Machine-learning estimates, not calculations

Crystal, Functional, Remark, Interfacial work of separation [J m-2]
P6/mmm YbSi2(11-20) on P-3m1 TiSe2(0001), surrogate r²SCAN+rVV10, -, 0.8
hexagonal CdSe(10-10) deposited on tetragonal CaMoO4(112), surrogate r²SCAN+rVV10, -, 0.6
orthorhombic BaAg2(112) deposited on cubic K2O(110), surrogate r²SCAN+rVV10, this method failed a lab check: work of separation, 0.9
tetragonal CuInSe2(101) deposited on orthorhombic SrGa2Te4(110), surrogate r²SCAN+rVV10, -, 0.5
P6/mmm TiB2(10-12) on Pm-3m Ni3Si(100), surrogate r²SCAN+rVV10, -, 5
cubic V(110) deposited on tetragonal CaHI(001), surrogate r²SCAN+rVV10, this method failed a lab check: work of separation, 0.4
Cu(111) deposited on BaO(001), surrogate r²SCAN+rVV10, this method failed a lab check: a work of adhesion's change between two substrates, 0.8
cubic NbRh3(110) deposited on orthorhombic Ti6Ge5(010), surrogate r²SCAN+rVV10, -, 5
tetragonal Pt2Si(101) deposited on cubic ErMg(110), surrogate r²SCAN+rVV10, -, 3.5
cubic Cu3Au(111) deposited on cubic NdZn(111), surrogate r²SCAN+rVV10, -, 2.6
orthorhombic YGe3(010) deposited on cubic ScSe(100), surrogate r²SCAN+rVV10, -, 2.3
cubic ScAl3(110) deposited on hexagonal Os(10-11), surrogate r²SCAN+rVV10, -, 4.4
orthorhombic Zr3AlN(001) deposited on monoclinic B4C(010), surrogate r²SCAN+rVV10, this method failed a lab check: work of separation, 4.2
cubic NaCl(110) deposited on orthorhombic Bi2TeO6(010), surrogate r²SCAN+rVV10, -, 0.7
monoclinic Ir4Si5(100) deposited on cubic NbRuSb(110), surrogate r²SCAN+rVV10, this method failed a lab check: work of separation, 2.8
cubic VFeSb(100) deposited on cubic KTaO3(110), surrogate r²SCAN+rVV10, -, 1.4
CuPd(110) deposited on Mo5Si3(101), surrogate r²SCAN+rVV10, "this method has passed no lab check, and failed one on pairs that react", 3.8
trigonal SnSe2(0001) deposited on cubic ZnS(111)A, surrogate r²SCAN+rVV10, -, 0.3
Pt3Sn(111) deposited on O-ended PtCoO2(0001), surrogate r²SCAN+rVV10, "this method has passed no lab check, and failed one on pairs that react", 2.7
Pm-3m TmIn3(110) on P21/m HfS3(001), surrogate r²SCAN+rVV10, this method failed a lab check: work of separation, 1.3
P6/mmm LaZn5(11-21) on P6/mmm YSi2(11-20), surrogate r²SCAN+rVV10, -, 1.8
tetragonal Nb5Si3(110) deposited on cubic Ag(111), surrogate r²SCAN+rVV10, -, 2.7
Fm-3m CoO(100) on Ibam Na3AgO2(110), surrogate r²SCAN+rVV10, -, 1.1
trigonal La2O3(0001) deposited on tetragonal ThOS(001), surrogate r²SCAN+rVV10, -, 0.7